Properties predicted by machine learning for real and hypothetical materials.

1. a-Ta28.9Al1.5O59.9N9.7: ML-r2SCAN+rVV10 (remark: a learned potential made the glass) Young's modulus 108 GPa
2. LiZnNiF6 in P-1: ML-HSE06 electronic permittivity 2.70
3. Zr4ScTaC4N2 in R-3m, neutral carbon monovacancy, C-rich: ML-r²SCAN formation energy 1.09 eV
4. Mg2ZnTe3 in Cc: ML-r2SCAN and r2SCAN+rVV10 static dielectric constant 8.2